Surrogate-model predictions

At the ML-estimated r2SCAN+rVV10 level, TiAl3(001) [I4/mmm] covered by HoTl(110) [Pm-3m] shows an ideal work of separation (W_sep) of 2.46 J m-2.
According to ML-estimated r2SCAN+rVV10, Ni3Sn4(001) [C2/m] covered by DyH2(111) [Fm-3m] has an ideal work of separation (W_sep) of 1.72 J m-2.
According to ML-estimated r2SCAN+rVV10, BaTiSi3O9(0001) [P-6c2] covered by PtTe(0001) [R-3m] (remark: this method failed a lab check: work of separation) has an ideal work of separation (W_sep) of 0.41 J m-2.
At the ML-estimated r2SCAN+rVV10 level, Pt(001) bonded to CaTiO3(001) (orthorhombic perovskite structure) (remark: this method failed a lab check: a work of adhesion's change between two substrates) shows a separation work of 1.29 J m-2.
At the ML-estimated r2SCAN+rVV10 level, Ru(0001) bonded to Ti-terminated Ti2SnC(0001) (211 MAX structure) (remark: this method has passed no lab check, and failed one on pairs that react) shows a separation work of 5.59 J m-2.
At the ML-estimated r2SCAN+rVV10 level, KBr(100) [Fm-3m] covered by MgO(100) [Fm-3m] shows an ideal work of separation (W_sep) of 0.26 J m-2.
At the ML-estimated r2SCAN+rVV10 level, Fd-3m TiW(110) [bcc (110)] on I4/mcm SrS2(001) (remark: this method failed a lab check: work of separation) shows an ideal work of separation (W_sep) of 3.6 J m-2.
According to ML-estimated r2SCAN+rVV10, Pm-3m NbIr3(111) on P4/nmm ThOS(001) (remark: this method failed a lab check: work of separation) has an ideal work of separation (W_sep) of 1.98 J m-2.